SnCO2 (I-4m2) was studied in ML-r2SCAN+U, where its bulk modulus K equals 27 GPa.
Va_O^0 in Sc6O7 (C2/m) (at the O-rich extreme) was studied in ML-DFT-r2SCAN, where its energy of formation equals 6.5 eV.
Lu5Zn4P6Ru10 (P4/mbm) was studied in ML-DFT-r2SCAN, where its bulk modulus K equals 177 GPa.
O_F in ZnAu2F8 (P2_1/c) was studied in ML-DFT-HSE06 (remark: further charges may be stable), where its charge-state transition level (0/-1) referenced to the VBM equals 3.3 eV.
Within ML-DFT-r2SCAN, the (100) surface of Mn3Ga7 (C2/m) is found to have a work function φ of 4.3 eV.
a CdF2 (110)/Sr2TiO4 (001) stack, lattice match 2 was studied in ML-r2SCAN+rVV10 (remark: this method failed a lab check), where its interfacial work of separation equals 1.4 J m-2.
bilayer ScPSe4 was studied in ML-r2SCAN+rVV10 (remark: this method failed a lab check), where its work of adhesion equals 0.25 J m-2.
Within ML-r2SCAN+rVV10, Sb5AsI6O8 (P2_1/c) is found to have an E_f of -1.0 eV atom⁻¹.